Estimated by a model fitted to DFT

ML-predicted HSE06 predicts that a single Be interstitial and the N-on-O substitution side by side in polar orthorhombic HfO2 (space group Pca21) (remark: shallow levels aren't counted) has a -1/-3 level relative to the VBM of 5.68 eV.